Provenance: each value below was estimated by a machine-learned model emulating the named method, and none was calculated or measured. Some random noise has been added.

For the pair binding energy (energy cost of separating the pair) for neutral defects of substitutional Nb paired with interstitial vanadium in Si-I, ML-HSE06 yields 1.56 eV.
The ML-r²SCAN result for the interfacial segregation energy (energy at the preferred interface site, taking the semiconductor interior as zero) of an extra zirconium atom between lattice sites located at the Si(111)/CoSi (FeSi type) boundary (remark: an idealized interface) is -3.8 eV.
For the interfacial segregation energy (energy at the preferred interface site, taking the semiconductor interior as zero) for arsenic occupying one Si site sitting between the Lu (hcp) film and the SiGe(001) surface (remark: an idealized interface), the ML-r²SCAN value is -1.9 eV.
Checked the ML-HSE06 binding energy E$_{b}$ for neutral pair from neutral constituents (positive = bound) for a Cu–Sc defect pair (Cu$_\text{i}$–Sc$_\text{i}$) in cubic boron monoarsenide (F$\bar{4}$3m) and got 0.6 eV.
